Rough figures, taken from calculations and perturbed at random

At the approximate hybrid DFT (HSE06) level, the (W$_{\mathrm{Hf}}$ + Sr$_{\mathrm{Hf}}$) complex in ordered Hf$_{0.5}$Zr$_{0.5}$O$_2$ (space group Pc) (chemically ordered alloy) shows a (2-/3-) defect level below the bottom of the conduction band of 0.57 eV.
According to approximate hybrid DFT (HSE06), Ti on Al's site next to interstitial H in wurtzite AlN (space group P63mc) has a (0/1-) defect level above the top of the valence band of 4.03 eV.
At the approximate hybrid DFT (HSE06) level, F on O's site next to interstitial H in monoclinic ZrO2 (space group P21/c) (remark: at or just beyond a band edge in HSE06) shows a (0/2-) defect level above the top of the valence band of 5.38 eV.
According to approximate hybrid DFT (HSE06), the (Zn$_{\mathrm{In}}$ + Zn$_{\mathrm{In}}$) complex in cubic In$_2$O$_3$ has a (0/2-) defect level above the top of the valence band of 1.89 eV.